Neural-network predictions for known or invented materials (not first-principles results).

Ga2CuNi14Ge14Pd (Amm2); ML-r2SCAN meta-GGA; unscreened plasma frequency 4.25 eV
La-Zn-Ga-Pt compound La5Zn17Ga2Pt7 (C2/m); ML-r2SCAN meta-GGA; unscreened plasma frequency 3.32 eV
Ba-Sr-Mg-Ag compound BaSrMgAg (P4mm); ML-r2SCAN meta-GGA; unscreened plasma frequency 3.80 eV
Fe-Ni-Pt compound FeNi5Pt2 (I4/mmm); ML-r2SCAN meta-GGA; unscreened plasma frequency 5.64 eV
ordered BaIn0.5Al1.5Au2 (P-4m2); ML-r2SCAN meta-GGA; unscreened plasma frequency 4.30 eV
Ba-Au-Zn-Sn compound Ba2AuZn3Sn4 (Pmn21); ML-r2SCAN meta-GGA; unscreened plasma frequency 3.84 eV
Ba-Au-Ga compound Ba2Au2Ga (C2/c); ML-r2SCAN meta-GGA; unscreened plasma frequency 2.59 eV
Zn-Ga-Sn compound Zn6Ga12Sn (R-3m); ML-r2SCAN meta-GGA; unscreened plasma frequency 5.95 eV
Zr-Ti-Ir compound ZrTi2Ir3 (P4/mmm); ML-r2SCAN meta-GGA; unscreened plasma frequency 4.24 eV
Sr2ZnIn8Ga6Ag4 (P-4m2); ML-r2SCAN meta-GGA; unscreened plasma frequency 4.64 eV
platinum digermanide (PtGe2) (P-1); ML-r2SCAN meta-GGA; unscreened plasma frequency 4.38 eV
DyY3Mg2Si3Hg2 (Cmcm); ML-r2SCAN meta-GGA; unscreened plasma frequency 2.39 eV
Sc-Hf-Pt compound ScHf5Pt6 (Cmmm); ML-r2SCAN meta-GGA; unscreened plasma frequency 5.53 eV
calcium platinum selenide (CaPt3Se2) (C2/m); ML-r2SCAN meta-GGA; unscreened plasma frequency 2.39 eV
Ta6SiTe12S (Pnma); ML-r2SCAN meta-GGA; unscreened plasma frequency 1.47 eV
Li2Pt5Al (P1); ML-r2SCAN meta-GGA; unscreened plasma frequency 3.39 eV